Estimated by a model fitted to DFT

According to estimated HSE06, a complex of F at an O site and a Cr atom at an interstitial site in α-Al2O3 (remark: shallow levels aren't counted) has a thermodynamic +2/+1 level above the valence band of 4.67 eV. At the ML-predicted HSE06 level, a complex of substitutional As on the In sublattice and interstitial Na in bixbyite In2O3 (space group Ia-3) (remark: shallow levels aren't counted) shows a +3/+1 ionization level above the VBM of 1.91 eV. According to estimated HSE06, the N_O-V_Ti pair in tetragonal SrTiO3 (space group I4/mcm) (remark: shallow levels aren't counted) has a ε(-2/-5) − E_V of 2.08 eV. According to ML-DFT-r2SCAN, interstitial vanadium diffusion in polar orthorhombic hafnium(IV) oxide (space group Pca2₁) (q = +3) has a migration barrier of 2.55 eV. According to ML-HSE06, interstitial molybdenum diffusion in TiO2 (space group P42/mnm) (rutile, charge +6) has a diffusion barrier of 1.26 eV. At the ML-estimated HSE06 level, a Ga_N substitution next to substitutional O on the N sublattice in w-AlN (remark: shallow levels aren't counted) shows a ε(+3/+2) referenced to the valence band edge of 0.96 eV. At the ML-HSE06 level, a complex of barium replacing a hafnium atom and strontium on the hafnium site in HfZrO4 (space group Pc) (an ordered alloy) (remark: shallow levels aren't counted) shows a position of the -2/-4 level above the VBM of 1.93 eV. According to ML-estimated HSE06, Se substituting for O paired with Ti substituting for Ga in beta-Ga2O3 (space group C2/m) has a complex binding energy for total charge +1 of -0.17 eV. According to ML-HSE06, the Mn interstitial and Re occupying one Si site on neighbouring sites in silicon has a binding energy (positive if they attract) (Re_Si(0) + Mn_i(0) → Re_Si–Mn_i(0)) of 1.17 eV. At the surrogate HSE06 level, the Au_C-O_Si complex in zinc-blende SiC shows a binding energy at E_F = the conduction band's bottom of 3.32 eV. According to ML-estimated hybrid DFT (HSE06), a defect pair of a C dopant on an As site and an interstitial vanadium atom in AlAs (remark: shallow levels aren't counted) has a (+1/0) CTL above the VBM of 1.13 eV. According to ML-HSE06, the Cl-on-O substitution adjacent to a single Na interstitial in monoclinic ZrO2 (remark: shallow levels aren't counted) has a +4/+2 ionization level above the VBM of 0.41 eV. At the estimated r2SCAN level, N(i) carrying total charge -3 in InP (space group F-43m) (zinc-blende) shows a migration enthalpy of 1.61 eV. According to estimated HSE06, a Co atom at an interstitial site beside an Al_Mg substitution in MgO (space group Fm-3m) (remark: shallow levels aren't counted) has a +3/+2 charge-state transition energy above the VBM of 2.59 eV. According to surrogate r2SCAN, Br migration by the interstitial mechanism in SiGe (space group F-43m) (ordered zinc-blende, charge +3) has a migration barrier of 1.95 eV. At the estimated HSE06 level, the V_Ga-Ni_i pair in wurtzite GaN shows a binding energy with the Fermi level at the conduction band's bottom of 2.32 eV. According to estimated r2SCAN, Re migration by the vacancy mechanism in Nb (space group Im-3m) (bcc, on Nb's site, paired with a vacancy of Nb) has a hopping barrier for long-range diffusion of 1.7 eV. At the ML-predicted HSE06 level, the first-neighbour pair formed by In substituting for Mo and one Sc atom in place of a host Mo atom in 2H-MoS2 (space group P63/mmc) (remark: shallow levels aren't counted) shows a transition level above valence band (-1/-2) of 0.34 eV. According to surrogate HSE06, Si on Ga's site next to interstitial Mn in zinc-blende GaP (space group F-43m) has a binding energy (positive if they attract) (Si_Ga(+1) + Mn_i(0) → Si_Ga–Mn_i(+1)) of 0.16 eV. According to ML-HSE06, the interstitial Ag atom, q = +2 in hexagonal La2O3 has a migration barrier of 0.72 eV. According to estimated HSE06, a nearest-neighbor pair of W on the Ga site and Sn in place of one Ga atom in zinc-blende GaAs (remark: shallow levels aren't counted) has a E(+2/+1) − E_VBM of 0.79 eV. According to ML-HSE06, a missing Si atom paired with a Cr interstitial in α-quartz SiO2 (remark: shallow levels aren't counted) has a -3/-4 level, VBM-referenced of 7.59 eV. According to ML-predicted HSE06, substitutional Hf on the Si site adjacent to an empty Si lattice site in β-Si3N4 (remark: shallow levels aren't counted) has a -2/-3 thermodynamic level below the CBM of 2.66 eV. At the ML-estimated HSE06 level, a complex of the Si_O substitutional defect and an interstitial Fe atom at nearest-neighbour separation in rutile SnO2 shows a binding energy of the pair in charge state +1 of 1.59 eV.